ML estimates for materials that may not exist

* Ba2CeTe4 (P21/c), (001) surface: an ML model of the study of adsorption in HSE06 (starting from r²SCAN+rVV10's structures) ΔE_H* (HSE06) 0.4 eV
* Sr$_{3}$AlSb$_{3}$ (Cmce), point defect $\mathrm{Li_{Sr}}$: ML-HSE06 (remark: further charges may be stable) acceptor ionization energy (-1/0) 0.1 eV
* crystalline Hf$_{3}$SbN$_{4}$/a-Al$_{2}$O$_{3}$ interface: ML-r²SCAN (remark: a learned potential made the glass; this method failed a lab check) metal gate effective work function 4.5 eV
* amorphous Hf$_{0.33}$Al$_{0.32}$Si$_{0.22}$Sc$_{0.13}$O$_{1.775}$: ML-r²SCAN with HSE06's shift (remark: a learned potential made the glass; this method failed a lab check) predicted E$_{g}$ (Tauc) 5.9 eV
* BaCu2O4 (P4/mbm), at 300 K: ML-r²SCAN+U phonon thermal conductivity of the isotopically pure crystal 12 W/(m K)
* NaIn$_{13}$Ga$_{5}$Sb$_{24}$ (20$\bar{2}$1) surface (P6$_{3}$22): ML-r²SCAN+rVV10 work function Φ 4.6 eV
* In$_{8}$Cs$_{18}$N$_{2}$NiO$_{6}$ (P2$_{1}$): ML-r²SCAN+rVV10 hole mass 4 m_0
* Y21In6SiN6 (P4/mmm), N migration by the vacancy mechanism, path: the easiest: ML-r²SCAN on a learned potential's paths activation energy for migration 3.2 eV